| Crystal | Space group | Case | Theory | Migration barrier [eV] |
|---|---|---|---|---|
| NiPdPt | Cmcm | Pt migration by the interstitial mechanism, path: the easiest | ML-r2SCAN on a learned potential's paths | 0.58 |
| Cs₈RaTi₂SiO₁₁ | No. 1 | Ra vacancy diffusion, ion charge: 3, path: the easiest | ML-r2SCAN on a learned potential's paths | 1.41 |
| V₃S₄ | No. 12 | S vacancy diffusion, path: the easiest | ML-r2SCAN on a learned potential's paths | 1.71 |
| Nd₂Te₃ | No. 166 | Te vacancy diffusion, ion charge: -2, path: the easiest | ML-HSE06 on a learned potential's paths | 1.32 |
| warwickite-type MgScBO₄ | - | B vacancy diffusion, ion charge: 3, path: the easiest | ML-r2SCAN on a learned potential's paths | 2.02 |
| NbS₂ | No. 160 | S diffusing interstitially, path: the easiest | ML-r2SCAN+rVV10 on a learned potential's paths | 0.45 |
| ordered MgHf₀.₁₂₅Ti₀.₈₇₅O₃ | No. 107 | Mg vacancy diffusion, ion charge: 2, path: the easiest | ML-r2SCAN on a learned potential's paths | 1.47 |
| TiSi | No. 63 | Si vacancy diffusion, path: the easiest | ML-r2SCAN on a learned potential's paths | 0.62 |